According to ML-r²SCAN, AgCuHgSiSe4 in I-4 has a static dielectric constant κ of 16.6.
At the ML-r2SCAN and r2SCAN+rVV10 level, Sr5Te4Se in P1 shows a static dielectric constant κ of 10.8.
According to ML-PBEsol+U, ordered Mg0.5Zn0.5Ni9O10 in P-1 has a static dielectric constant κ of 13.3.
According to ML-r2SCAN and r2SCAN+rVV10, CdSn4N2H4Br2 in C2/m has a static dielectric constant κ of 15.5.
At the ML-r²SCAN level, NbTl3GeO10 in P-31m shows a static dielectric constant κ of 37.3.
According to ML-r2SCAN+rVV10, ordered GdYAl2Sn0.5Ge0.5Se8 in P-1 has a static dielectric constant κ of 13.9.
According to ML-r²SCAN, ScRhZn4 in F-43m has a static dielectric constant κ of 41.6.
According to ML-HSE06, CuErO2 in R-3m has a static dielectric constant κ of 10.0.
At the ML-r²SCAN level, CrGa2F9 in P4mm shows a static dielectric constant κ of 5.53.
At the ML-r²SCAN level, Ca2AuAs in P21/m shows a static dielectric constant κ of 25.7.
At the ML-r²SCAN level, Mg5SnO4(BO3)2 in P2/m shows a static dielectric constant κ of 8.3.
At the ML-r²SCAN level, Tb(SeO3)I in Pnma shows a static dielectric constant κ of 9.1.
At the ML-r²SCAN level, Li3AlO3 in P21/c shows a static dielectric constant κ of 6.9.
According to ML-r2SCAN and HSE06, La3Ta2Ge3S2N9 in P2/c has a static dielectric constant κ of 29.3.
At the ML-r2SCAN+U and HSE06 level, ScWO4 in Cmmm shows a static dielectric constant κ of 39.0.
At the ML-r²SCAN level, Y3In7Ga6O24 in R-3c shows a static dielectric constant κ of 17.0.
According to ML-r2SCAN0, Ba3Mn6In4Te18O27 in P-1 has a static dielectric constant κ of 14.3.
At the ML-r²SCAN level, Cu3Nb7O19 in P63/m shows a static dielectric constant κ of 68.
According to ML-r²SCAN, Sr2NiO3 in C2/c has a static dielectric constant κ of 14.8.
According to ML-r2SCAN+U and HSE06, Tb2NiGeO6 in P21/c has a static dielectric constant κ of 15.5.
According to ML-r2SCAN+U+rVV10 and HSE06, FeCl2 in C2/m has a static dielectric constant κ of 6.10.
According to ML-r²SCAN, ordered Cd0.5Zn0.5BeO2 in Pc has a static dielectric constant κ of 9.2.
At the ML-r2SCAN and r2SCAN+rVV10 level, Ga8SbP7 in F-43m shows a static dielectric constant κ of 12.1.
According to ML-r²SCAN, Cu2MgGeSe4 in I-42m has a static dielectric constant κ of 11.7.
According to ML-r2SCAN+U and PBEsol+U, Zn4MnO5 in P3m1 has a static dielectric constant κ of 9.8.
According to ML-r²SCAN, Ba2Lu2O5 in Ima2 has a static dielectric constant κ of 16.0.
According to ML-r²SCAN, BaCoSi4O3N5 in Cmc21 has a static dielectric constant κ of 12.3.
At the ML-r²SCAN level, AcBi2O4Cl in P4/mmm shows a static dielectric constant κ of 31.9.
At the ML-r²SCAN level, NaYGe in Pnma shows a static dielectric constant κ of 24.5.
According to ML-r2SCAN+U and HSE06, NbSb2O5Cl in P-1 has a static dielectric constant κ of 46.7.
According to ML-r2SCAN+U and HSE06, LaCo3O6 in C2/m has a static dielectric constant κ of 10.7.
At the ML-r²SCAN level, Tm2Ti2O7 in Fd-3m shows a static dielectric constant κ of 165.